Surrogate-model predictions

Formula, Symmetry, Case, Method, Result
3C-SiC, F-43m, Au on C's site next to P on Si's site, ML-predicted HSE, "complex binding energy ((Au_C-P_Si)²⁺ formed from Au_C¹⁺ + P_Si¹⁺, isolated defects minus complex) 0.29 eV"
diamond-cubic germanium, -, oxygen–sulfur complex (Oᵢ–S_Ge), ML-predicted HSE, "complex binding energy ((S_Ge-Oᵢ)²⁺ formed from S_Ge²⁺ + Oᵢ⁰, isolated defects minus complex) 0.46 eV"
m-hafnium(IV) oxide, -, tungsten–carbon complex (W_Hf–C_Hf), ML-estimated HSE, "complex binding energy ((C_Hf-W_Hf)²⁺ formed from C_Hf⁰ + W_Hf²⁺, isolated defects minus complex) 1 eV"
beta-gallium sesquioxide, C2/m, nitrogen–boron complex (N_O–B_Ga), ML-predicted HSE, "complex binding energy ((B_Ga-N_O)³⁺ formed from B_Ga⁰ + N_O³⁺, isolated defects minus complex) 1.36 eV"
c-elemental silicon, -, vanadium at an interstitial site adjacent to cobalt at an interstitial site, ML-estimated HSE, "complex binding energy ((Coᵢ-vanadiumᵢ)⁰ formed from Coᵢ⁰ + vanadiumᵢ⁰, isolated defects minus complex) 0.93 eV"
c-diindium trioxide, -, titanium–arsenic complex (Ti_In–As_O), estimated HSE, "complex binding energy (neutral defects, isolated defects minus complex) 1.47 eV"
molybdenite (moly disulfide), P6₃/mmc, tellurium–rhenium complex (Te_S–Re_Mo), ML-predicted HSE, "complex binding energy ((Re_Mo-Te_S)¹⁺ formed from Re_Mo¹⁺ + Te_S⁰, isolated defects minus complex) -0.01 eV"
wurtzite aluminium nitride, -, carbon–chlorine complex (Cᵢ–Cl_N), ML-predicted HSE, "complex binding energy ((Cl_N-Cᵢ)⁰ formed from Cl_N²⁺ + Cᵢ²⁻, isolated defects minus complex) 3.33 eV"
zinc-blende GeSi, F4̄3m, "palladium–gallium complex (Pd_Si–Ga_Ge), alloy with ordered site occupancy", ML-predicted HSE, "complex binding energy ((Ga_Ge-Pd_Si)¹⁺ formed from Ga_Ge¹⁻ + Pd_Si¹⁺ + h⁺, isolated defects minus complex) 0.61 eV"
rutile tin(IV) oxide, P4₂/mnm, selenium–indium complex (Se_O–In_Sn), ML-predicted HSE, "complex binding energy ((In_Sn-Se_O)¹⁺ formed from In_Sn¹⁻ + Se_O²⁺, isolated defects minus complex) 1.26 eV"
α-quartz silicon(IV) oxide, P3₂21, nitrogen–iron complex (N_O–Fe_Si), ML-estimated HSE, "complex binding energy ((Fe_Si-N_O)²⁻ formed from Fe_Si¹⁻ + N_O¹⁻, isolated defects minus complex) -1.48 eV"
monoclinic zirconium(IV) oxide, P2₁/c, oxygen–yttrium complex (Oᵢ–Y_Zr), surrogate HSE, "complex binding energy ((Y_Zr-Oᵢ)³⁻ formed from Y_Zr¹⁻ + Oᵢ²⁻, isolated defects minus complex) -0.06 eV"
HfSiO4, I41/amd, Cl on O's site next to Si on Hf's site, ML-predicted HSE, "complex binding energy (E_F at the VBM, isolated defects minus complex) 0.57 eV"
hafnium zirconate, Pc, "strontium–calcium complex (Sr_Hf–Ca_Hf), alloy with ordered site occupancy", ML-predicted HSE, "complex binding energy ((Ca_Hf-Sr_Hf)¹⁺ formed from Ca_Hf⁰ + Sr_Hf¹⁺, isolated defects minus complex) 0.81 eV"
disilicon dinitride oxide, Cmc2₁, vanadium at an interstitial site adjacent to an oxygen-on-nitrogen antisite defect, ML-HSE, "complex binding energy ((O_N-vanadiumᵢ)³⁺ formed from O_N¹⁺ + vanadiumᵢ²⁺, isolated defects minus complex) -1.41 eV"
β-trisilicon tetranitride, -, calcium–calcium complex (Ca_Si–Ca_Si), ML-predicted HSE, "complex binding energy ((Ca_Si-Ca_Si)⁴⁻ formed from Ca_Si²⁻ + Ca_Si²⁻, isolated defects minus complex) -1.85 eV"
α-Al2O3, R-3c, Hf on Al's site next to interstitial C, ML-predicted HSE, "complex binding energy ((Hf_Al-Cᵢ)³⁺ formed from Hf_Al¹⁺ + Cᵢ²⁺, isolated defects minus complex) -0.42 eV"
CuAu-I ordered InGaAs2, P-4m2, "Te on As's site next to interstitial C, an ordered alloy", surrogate HSE, "complex binding energy (E_F at the CBM, isolated defects minus complex) 0.21 eV"
zinc-blende gallium monoarsenide, F4̄3m, lithium–selenium complex (Liᵢ–Se_As), surrogate HSE, "complex binding energy (neutral defects, isolated defects minus complex) -0.12 eV"
CaF2, Fm-3m, C on F's site next to Sn on Ca's site, ML-HSE, "complex binding energy (neutral defects, isolated defects minus complex) 3.95 eV"
rutile germanium(IV) oxide, -, vacancy–carbon complex (v_Ge–C_O), estimated HSE, "complex binding energy ((C_O-v_Ge)⁴⁻ formed from C_O⁰ + v_Ge⁴⁻, isolated defects minus complex) 0.7 eV"
2H-WS2, P63/mmc, Sr on W's site next to interstitial Cu, ML-estimated HSE, "complex binding energy ((Sr_W-Cuᵢ)¹⁺ formed from Sr_W⁰ + Cuᵢ¹⁺, isolated defects minus complex) 0.59 eV"
zinc-blende GaP, F-43m, In on Ga's site next to interstitial Ni, ML-estimated HSE, "complex binding energy (E_F at the CBM, isolated defects minus complex) 0.1 eV"
hexagonal lanthanum sesquioxide, P3̄m1, vacancy–lanthanum complex (v_O–La_O), ML-HSE, "complex binding energy ((La_O-v_O)¹⁺ formed from La_O¹⁻ + v_O²⁺, isolated defects minus complex) 1.53 eV"